Surrogate-model predictions

{"compound": "B1 MgO", "system": "complex of a Se-for-O substitution and a Ga-for-Mg substitution (SeO–GaMg)", "method": "estimated HSE06", "remark": "shallow levels aren't counted", "Ec − ε(3+/2+) [eV]": 6.23}
{"compound": "diamond cubic Si", "space_group": "Fd-3m", "system": "Ag on Si's site next to interstitial Na", "method": "estimated HSE06", "remark": "shallow levels aren't counted", "Ec − ε(0/−) [eV]": 0.37}